Surrogate-model predictions

Within surrogate r2SCAN+rVV10, a Nb2B3(010)/InNbO4(010) junction (remark: this method failed a lab check: work of separation) is found to have a work of interfacial separation of 2.91 J m-2.
a Nb3Sn(100)/Hf2Te(001) junction was studied in surrogate r2SCAN+rVV10, where its work of interfacial separation equals 1.89 J m-2.
Within surrogate r2SCAN+rVV10, Amm2 BaTiO3(100) on P63/mmc CuScO2(11-22) is found to have a work of interfacial separation of 2.31 J m-2.
Within surrogate r2SCAN+rVV10, a Cs(110)/Ni3N(10-11) junction is found to have a work of interfacial separation of 1.25 J m-2.
a NiSi(001)/PtAs2(110) junction was studied in surrogate r2SCAN+rVV10 (remark: this method failed a lab check: work of separation), where its work of interfacial separation equals 2.47 J m-2.
a tetragonal ZrO2(001)/Lu2WO6(101) junction was studied in surrogate r2SCAN+rVV10, where its work of interfacial separation equals 3.03 J m-2.
a CoGa3(001)/LaTe(100) junction was studied in surrogate r2SCAN+rVV10, where its work of interfacial separation equals 1.79 J m-2.
a Mo5Ge3(100)/Ca3VN3(100) junction was studied in surrogate r2SCAN+rVV10 (remark: this method failed a lab check: work of separation), where its work of interfacial separation equals 2.76 J m-2.
a VB(001)/Mg(0001) junction was studied in surrogate r2SCAN+rVV10, where its work of interfacial separation equals 2.74 J m-2.
a LaGaO3(001)/CsBr(110) junction was studied in surrogate r2SCAN+rVV10, where its work of interfacial separation equals 0.48 J m-2.
Within surrogate r2SCAN+rVV10, a Hf2Ge(112)/Cd(0001) junction is found to have a work of interfacial separation of 2.11 J m-2.
a ScAl3N4(010) [wurtzite (11-20)]/InGaN2(010) [wurtzite (10-10)] junction was studied in surrogate r2SCAN+rVV10, where its work of interfacial separation equals 1.89 J m-2.